Properties predicted by machine learning for possibly hypothetical materials.

formula & symmetry & functional & result \\
\hline
BaC2 & Cmmm & ML-r2SCAN meta-GGA & ion-clamped dielectric constant 3.7 \\
Zr3SnO8 & P2_1 & ML-r²SCAN and r²SCAN+rVV10 & ion-clamped dielectric constant 4.6 \\
C6H4BO2Cl & C2/c & ML-r2SCAN meta-GGA & ion-clamped dielectric constant 2.8 \\
Co4Ta2O9 & P6_3/m & ML-HSE06 hybrid DFT & ion-clamped dielectric constant 4.3 \\
Ni3Sn2V(PO4)6 & R3 & ML-HSE06 hybrid DFT & ion-clamped dielectric constant 3.3 \\
Ca2ZnGa4SnP6 & P-42m & ML-r2SCAN meta-GGA & ion-clamped dielectric constant 12 \\
HgSc5Cr5F30 & I-4 & ML-HSE06 hybrid DFT & ion-clamped dielectric constant 2.5 \\
YV4BiP4O21 & P-1 & ML-HSE06 hybrid DFT & ion-clamped dielectric constant 3.9 \\
K2CaO2 & P-1 & ML-r²SCANh & ion-clamped dielectric constant 2.7 \\
Tl3BSe2S & P2_1/m & ML-r2SCAN meta-GGA & optical dielectric constant calculated with r2SCAN 8 \\
MgGaAlS4 & I-4 & ML-r²SCAN and r²SCAN+rVV10 & ion-clamped dielectric constant 4.5 \\
Ti2SnO6 & P4_2/mnm & ML-r²SCANh & ion-clamped dielectric constant 5.4 \\